Estimates from a network trained on simulations (not calculations):

formula & space group & theory & bulk resistivity at room temperature [uOhm cm] \\
\hline
CaLa4In2Rh15 & P-1 & ML-r2SCAN & 79 \\
Hf2ZrN2 & C2/m, No. 12 & ML-PBEsol & 31.3 \\
Cr4Al & I4/mmm & ML-r2SCAN & 37.8 \\
Hf3Ti4Be2ZnN2 & R3m, No. 160 & ML-r2SCAN & 76 \\
Ir4PtGa5 & P4/mmm, No. 123 & ML-r2SCAN & 14.8 \\
NiCoSi2 & P21/m & ML-PBEsol + SOC & 18.0 \\
YCoGa5 & P4/mmm, No. 123 & ML-r2SCAN & 13.8 \\
HfV2Co & P4/nmm, No. 129 & ML-r2SCAN & 31.3 \\
Nb10Ge7 & P-31m & ML-r2SCAN & 89 \\
Ba3PdAg3 & C2/m, No. 12 & ML-r2SCAN & 46.1 \\
Ni2Ir & Immm, No. 71 & ML-PBEsol + SOC & 11.0 \\
Pt2Be & P-3m1, No. 164 & ML-PBEsol & 4.8 \\
LaPd6Al4 & P-6m2 & ML-r2SCAN & 26.4 \\
Mg3Mo9N2O & Pmma, No. 51 & ML-PBEsol & 25.1 \\
Na2Cu2S3 & C2/m, No. 12 & ML-PBEsol + SOC & 59 \\
ordered In0.25Ga0.75 & P-4m2, No. 115 & ML-PBEsol + SOC & 16.9 \\
Sc2Al2CuSe5 & Fmm2, No. 42 & ML-PBEsol & 61 \\
MnB2 & P6/mmm, No. 191 & ML-PBEsol & 25.0 \\
BiIrTe & P21/c & ML-r2SCAN & 42.2 \\
ordered Sr0.25Ca0.75Ag2Sn & Fm-3m, No. 225 & ML-r2SCAN & 39.7 \\
Ti3CoB5 & Cmcm, No. 63 & ML-r2SCAN & 21.5 \\
NbSi3 & P6/mmm, No. 191 & ML-r2SCAN & 16.5 \\
Hf2Ti3P2 & I41/a, No. 88 & ML-PBEsol & 89 \\
Mn2Ti3N5 & I4/mmm & ML-r2SCAN & 57 \\
Cr3AlC2 & P63/mmc & ML-PBEsol & 46.4 \\
MoGe3P5 & P-1, No. 2 & ML-PBEsol & 58 \\
HfMoFe4 & F-43m, No. 216 & ML-PBEsol + SOC & 59 \\
CsAl2GeAs & P-4m2, No. 115 & ML-PBEsol & 60 \\
La7Zr2Si2SnO14 & Immm, No. 71 & ML-r2SCAN & 84 \\
ZrIr5 & P4/mmm, No. 123 & ML-r2SCAN & 17.8 \\
Sr4CuSi3Ge9Os3 & C2/m, No. 12 & ML-PBEsol + SOC & 90 \\
Sr2Pd3Bi2 & C2/m, No. 12 & ML-r2SCAN & 51 \\